| crystal | symmetry | functional | absorptive part of the interband relative permittivity at 1.5 eV |
|---|---|---|---|
| Zr9Al4Cu16Pd8 | C2/m, No. 12 | ML-r²SCAN | 27.3 |
| CuZnAgSn | I-4m2, No. 119 | ML-r²SCAN | 34.4 |
| Y3MgIr2 | P4/mmm, No. 123 | ML-r²SCAN | 16.5 |
| Mg2Pd9Zn | P4/mmm, No. 123 | ML-r²SCAN | 18.7 |
| La2AlFeGe2As | P4mm | ML-r²SCAN | 18.9 |
| MgZr2N | R3m, No. 160 | ML-r²SCAN | 20.5 |
| Y4PS2 | C2/m, No. 12 | ML-r²SCAN | 12.3 |
| Ca5Pt2Cu | I4/mcm, No. 140 | ML-r²SCAN | 17.5 |
| Ho6ScSe8 | Fm-3m, No. 225 | ML-r²SCAN | 2.55 |
| WIn6Ag | P4/mmm | ML-r²SCAN | 40.8 |
| CuOs2Au | R-3m | ML-r²SCAN | 41.6 |
| Li3Ir2 | P6_3/mmc, No. 194 | ML-r²SCAN | 12.2 |
| CaPd6Fe12 | R-3m, No. 166 | ML-r²SCAN | 24.2 |
| Ni2PtAu | P4/nmm | ML-r²SCAN | 26.5 |
| Ni2As | Pnma, No. 62 | ML-r²SCAN | 22.7 |
| Cu2HgLaTe3S | Cm, No. 8 | ML-r2SCAN+rVV10 | 3.35 |
| BaSc8Ag24Ir3 | P2_1/m, No. 11 | ML-r²SCAN | 23.1 |
| Bi2SnP2 | Cmcm, No. 63 | ML-r²SCAN | 36.9 |
| Sc2Pt4ZnSn | R-3m, No. 166 | ML-r²SCAN | 13.0 |
| Sc3V2Al | P4/mmm, No. 123 | ML-r²SCAN | 20.2 |
| La2Au3ZnSn4 | P-4m2 | ML-r²SCAN | 25.7 |
| Sc3CSb2 | Immm, No. 71 | ML-r²SCAN | 11.8 |
| Hf4GaAlC2 | P-6m2, No. 187 | ML-r²SCAN | 19.4 |
| LaY7Pd5 | Imm2 | ML-r²SCAN | 22.6 |